Machine-learned estimates follow: all values approximate what the named method would give, and none is a calculation or measurement. Some random noise has been added.

As for an interstitial vanadium atom at the junction of Ir and Si(110) (remark: an idealized interface), the interface segregation energy (referenced to the dopant inside the semiconductor, negative if the best interface site attracts it) with ML-predicted r²SCAN comes out at -2.1 eV.
Property: best-site segregation energy (interface minus semiconductor interior); system: a single Se atom replacing Si at the boundary between Si(111) and a film of Zn (remark: an idealized interface); ML-predicted r²SCAN value: -2.0 eV.
Our ML-predicted r²SCAN estimate of the dopant segregation energy (best interface site relative to the semiconductor interior, negative if the interface is preferred) for the S_Si substitutional defect sitting between the amorphous Zr0.6Tm0.4O1.54N0.17 film and the Si(001) surface (remark: an idealized interface; a learned potential made the glass) is about -2.0 eV.
Result for Zn occupying one Si site at the buried interface of amorphous Sc2O3-covered Si3Ge(001) (remark: an idealized interface; a learned potential made the glass), ML-predicted r²SCAN level, interface segregation energy (lowest-energy interface site minus semiconductor bulk site): -0.3 eV.
Question: For B at an interstitial site at an interface site in the Tl/SiGe(110) stack (remark: an idealized interface), what is the segregation energy per dopant atom in ML-predicted r²SCAN? Answer: -1.9 eV.
Going by ML-predicted r²SCAN, the segregation energy (best interface site versus semiconductor bulk, negative values favour pile-up) for Ga on a host lattice site located at the Si(111)/PtIn2 boundary (remark: an idealized interface) should be about -1.0 eV.
[ML-predicted r²SCAN] The interface segregation energy (lowest-energy interface site minus semiconductor bulk site) for substitutional C on the Si site at the Si(111) face beneath a layer of Bi (arsenic type) (remark: an idealized interface) is -0.2 eV.
Using ML-predicted r²SCAN, we find that the interface segregation energy (lowest-energy interface site minus semiconductor bulk site) for an interface between WGe2 and Si(110) containing the Ti_i defect (remark: an idealized interface) is -1.63 eV.
Property: segregation energy (negative when the best interface site is more stable than a site inside the semiconductor); system: a single Cr interstitial where ZrSi meets Ge(001) (remark: an idealized interface); ML-predicted r²SCAN value: about -2.28 eV.
Evaluating the interfacial segregation energy for substitutional C on the Si site sitting between the ZrGe film and the Si(111) surface (remark: an idealized interface) with ML-predicted r²SCAN gives -1.5 eV.
The interface segregation energy obtained with ML-predicted r²SCAN for the LaRh3 (relaxed from COD 1539391)/Ge(001) interface with one F atom in an interstitial position (remark: an idealized interface) is -2.5 eV.
With exchange and correlation described by ML-predicted r²SCAN, the segregation energy (energy change on moving the dopant from inside the semiconductor to its most stable interface site) for Hf2Cu on Si(001) with P occupying one Si site at the interface (remark: an idealized interface) is -0.85 eV.
